Surrogate-model predictions for known or invented materials (not simulated directly):

With an ML model of a dielectric-dependent hybrid with spin–orbit coupling, we obtain for the NaTa$_{0.25}$Sb$_{0.75}$O$_{3}$/AgNbO$_{3}$ interface on a (001) LaAlO$_{3}$ substrate (remark: this method failed a lab check) an E$_{c}$(second layer) - E$_{c}$(first layer) of -0.99 eV.
With ML-r2SCAN, we obtain for GaCoPt [P63/mmc] an ω$_{p}$ of 4.04 eV.
Calculations on V$_{2}$AlC (10$\bar{1}$0)/HfSiO$_{4}$ (101) with ML-r2SCAN+rVV10 (remark: this method failed a lab check) yield a work of separation (WoS) of 1.15 J m⁻².
Calculations on the (11$\bar{2}$0) surface plane of AuInTe$_{2}$ [No. 166] with ML-RPBE yield a C adsorption energy (RPBE) of 4.55 eV.
Calculations on hexagonal C (0001)/CrBr$_{3}$ (0001) with ML-r2SCAN+rVV10 (remark: this method failed a lab check) yield a work of separation (WoS) of 0.27 J m⁻².
With ML-r2SCAN, we obtain for largely disordered LaPt on amorphous HfO2 (remark: a learned potential made the glass) an ideal work of separation with unrelaxed surfaces of 3.24 J m⁻².
Calculations on trigonal RbCrSnCl6 [P312] with ML-r2SCAN+U+rVV10 yield an electron band mass of 16.0 m0.
Calculations on the interface between largely disordered Sc$_{3}$Ni and HfO$_{2}$, interfacial oxygen 2 nm⁻² with ML-r2SCAN (remark: a learned potential made the glass) yield an ideal work of separation with unrelaxed surfaces of 4.31 J m⁻².
Calculations on a-SiO$_{2}$–Sc$_{2}$O$_{3}$ (97.4 mol% SiO$_{2}$, 2.6 mol% Sc$_{2}$O$_{3}$) with ML-r2SCAN with HSE06's shift (remark: a learned potential made the glass; this method failed a lab check) yield an estimated optical band gap (Tauc) of 6.99 eV.
Calculations on Sr$_{7}$CaAc$_{4}$W$_{4}$O$_{24}$ [No. 5] with ML-r2SCAN+U yield a hole effective mass of 9.2 m0.
Calculations on a-Ge$_{4}$Sb$_{3}$Se$_{93}$ (at.%) with ML-r2SCAN with HSE06's shift (remark: a learned potential made the glass; this method failed a lab check) yield an estimated optical band gap (Tauc) of 1.45 eV.
Calculations on amorphous Mo95Nb5 oxide with ML-r2SCAN+rVV10 (remark: a learned potential made the glass) yield a volumetric mass density of 4.54 g/cm3.
With ML-HSE06 with spin–orbit coupling, we obtain for the ZnSSe (Se content 62.5%)/AlAsSb (Sb content 68.75%) interface on a (001) InP substrate (remark: this method failed a lab check) an E$_{c}$(second layer) - E$_{c}$(first layer) of 0.48 eV.
With ML-r2SCAN, we obtain for MoRh5Pt2 [Pbam] an ω$_{p}$ of 4.62 eV.
With ML-DD-r2SCANH with spin-orbit coupling, we obtain for Cd$_{5}$Al$_{2}$Te$_{8}$ [No. 119] an estimated electronic band gap of 2.00 eV.
With ML-r2SCAN+rVV10 with HSE06 band edges, we obtain for ZrTe$_{3}$ (001)/Cu$_{2}$WS$_{4}$ (001) (remark: this method failed a lab check) a Schottky barrier height for electrons of 0.98 eV.